Estimates, from a fitted model

For each compound: ML-estimated average volume per atom [Å³]; ML-estimated volume modulus [GPa]; ML-estimated thermal conductivity [W/(m K)]; ML-estimated Debye θ [K]
H9BiSb3N3 (P-1) | 14.76 14.3 1.54 190
Cu1 H6 N4 Na2 O3 S4 | 13.14 17.4 1.53 282
CsYS2 (P63/mmc) | 28.7 45.8 2.13 266
C3 F3 Ir1 O2 S2 | 18.01 10.0 2.38 163
Bi4 Ca1 Ir6 | 19.62 158 5.8 203
Al2 Fe1 W2 (P4/mbm) | 14.29 206 11.8 421
In2Cu3V4O16 | 12.87 89 2.57 398
Mn1 Na2 O19 Ru3 Sb5 | 11.89 141 3.44 452
Bi1 Cl4 I3 Sn1 | 36.0 12.8 0.473 124
RbErSnTe3 | 35.8 22.5 0.59 152
F2 H5 S2 Sb1 Sn6 | 19.69 23.1 3.35 185
Nb7 Ni11 O28 | 10.66 173 3.39 508
Hf3 Li2 O9 Zn2 | 11.38 135 3.63 438
Cl3 Mn4 P2 | 18.95 37.3 2.34 271
Al21 Cu6 Li13 | 15.69 63 65 485
Ge2 O1 Se6 Sr2 Zn1 | 25.7 43.6 0.83 225
H2 Li1 O4 V1 | 10.58 32.2 2.28 416
SrBeBiIrO6 | 12.21 141 2.23 352
S2 Sb1 | 23.6 29.3 2.02 218
Co3 O11 Re2 Te1 | 12.71 79 2.09 325
V4NiAsH4C | 8.67 161 12.8 530
Au2 Mg1 Pr1 | 21.7 78 18.8 175
RbGaSe2O6 (I-42d) | 15.79 33.4 1.62 282
Au1 Se4 Sm1 | 25.1 45.8 1.30 193